A dilute Ti solute in Hf (P63/mmc) was studied in ML-DFT-r2SCAN, where its E_sol relative to the pure solute element equals 0.2 eV.

Within ML-DFT-HSE06, CaCuF₄ (No. 140) is found to have an estimated bandgap of 5.5 eV.

Within ML-DFT-HSE06, the (101) surface of NaAg4F7 (P1) (from the bulk band edges) is found to have an ionisation energy of 7.7 eV.

Within ML-r2SCAN+rVV10, the In(101)/monolayer GaTe contact is found to have an unrelaxed work of separation W_sep of 0.3 J/m^2.